{"compound": "Al0.9375Ga0.0625Sb/Al0.4375Ga0.5625Sb heterostructure, strained to InAs0.625Sb0.375 (001)", "method": "ML-HSE06+SOC", "remark": "this method failed a lab check", "valence-band edge of Al0.9375Ga0.0625Sb above that of Al0.4375Ga0.5625Sb [eV]": -0.26}
{"compound": "N8NbZr15", "space_group": "Imm2", "method": "ML-r2SCAN", "predicted band-gap energy [eV]": 0.00}
{"compound": "Ba4Gd2Ge3La4O21Sr2", "space_group": "P2_1", "method": "ML-r2SCAN", "incompressibility [GPa]": 105}
{"compound": "amorphous Hf0.65Al0.2Si0.15O1.429N0.314", "method": "ML-r2SCAN", "remark": "a learned potential made the glass", "static k value": 16.0}